{"formula": "melt-quenched amorphous Hf₄₃Ge₆Se₅₁", "xc": "ML-r²SCAN with HSE06's shift", "remark": "a learned potential made the glass; this method failed a lab check", "estimated Tauc optical gap [eV]": 2.4}